Surrogate-model predictions for possibly hypothetical materials (not simulated directly):

Within ML-HSE06, fluorine incorporated on the sulfur sublattice (F_{S}) in MgBe2S3 in Cc (remark: further charges may be stable) is found to have a transition level above valence band (+1/0) of 3.5 eV. Within ML-r2SCAN, amorphous SnO2-ZnO-GeO2 (molar ratio 45:38:17) (remark: a learned potential made the glass) is found to have a static dielectric constant of 13. Ag5Pt4 in I4/mmm was studied in ML-r2SCAN, where its predicted band gap equals 0.0 eV. Within ML-r2SCAN+rVV10, the (001) surface of TiMnAuP in Cm is found to have a work function of 4.5 eV. the Hf6CN(11-21) surface in P-31c was studied in ML-r2SCAN, where its surface energy equals 2.1 J/m2. Within ML-r2SCAN, BaAg2In5 in Immm is found to have a plasma frequency of 4.7 eV. Within ML-r2SCAN, the neutral rhodium vacancy (V_{Rh}) in Ca4RhP in P4/mmm (Rh-rich) is found to have a formation energy of 1.0 eV. an amorphous SiO2/HfO2 stack with a layer of silver oxide was studied in ML-r2SCAN (remark: a learned potential made the glass; this method failed a lab check; the HfO2 is largely crystalline), where its threshold shift equals -0.95 V. Within ML-r2SCAN+rVV10, Pd5Zn3 in Cmc21 is found to have a predicted band gap of 0.0 eV. Within ML-r2SCAN, RbTh2(PO4)3 in C2/c is found to have an electronic permittivity of 3.2. Mn in dilute solid solution in Mg in Fm-3m was studied in ML-r2SCAN, where its heat of solution from its element equals 0.4 eV. Within ML-r2SCAN+rVV10 with HSE06 band edges, Os(0001) on MgF2(100) (rutile structure) is found to have an electron barrier of 3.2 eV. amorphous Se51La24As18Ga7 was studied in ML-r2SCAN with HSE06's shift (remark: a learned potential made the glass; this method failed a lab check), where its predicted Tauc gap equals 2.0 eV. amorphous SiO2/HfO2 with an oxide layer of Ac was studied in ML-r2SCAN (remark: a learned potential made the glass; this method failed a lab check; the HfO2 is largely crystalline), where its threshold shift equals -0.60 V. amorphous Al2O3-MgO-Y2O3 (molar ratio 34.5:62.1:3.4) was studied in ML-HSE06 (remark: a learned potential made the glass), where its predicted gap with tail states equals 4.8 eV. the CsRbMo3O10(01-2) surface in P-1 (from the bulk band edges) was studied in ML-r2SCAN, where its ionization energy equals 7.4 eV. A dilute Ti solute in Sn in I41/amd was studied in ML-r2SCAN, where its heat of solution from its element equals 0.6 eV. Nitrogen incorporated on the oxygen sublattice (N_{O}) in MgSr3O4 in Cmmm was studied in ML-HSE06 (remark: further charges may be stable), where its transition level above valence band (+1/0) equals 1.1 eV. Within ML-r2SCAN, amorphous SiO2/HfO2 with an oxide layer of 50% Ge and 50% W, at 3.6×10¹⁴ cations/cm² (remark: a learned potential made the glass; this method failed a lab check; the HfO2 is largely crystalline) is found to have a threshold shift of -0.20 V. Al8Ga2Fe2Pt in R-3m was studied in ML-r2SCAN, where its shear modulus equals 60 GPa. amorphous Si0.48Al0.47Sr0.05O1.47N0.16 was studied in ML-HSE06 (remark: a learned potential made the glass), where its predicted gap with tail states equals 4.8 eV. AgNbO3/PbTiO3 on KTa0.5Nb0.5O3(001) was studied in an ML model of a dielectric-dependent hybrid+SOC (remark: this method failed a lab check), where its hole barrier from the first layer into the second equals -0.3 eV. Within ML-r2SCAN+rVV10, a Cd(10-10) contact to single-layer HfSe2 is found to have a unrelaxed work of separation of 0.4 J/m². Within ML-r2SCAN+rVV10, the BiUS4(231) surface in Ima2 is found to have a surface energy of 0.4 J/m2.